monolayer Bi2Se3 supported on IrO2 (110)
functional: ML-r²SCAN+rVV10
unrelaxed separation energy per unit area: 1.09 J/m²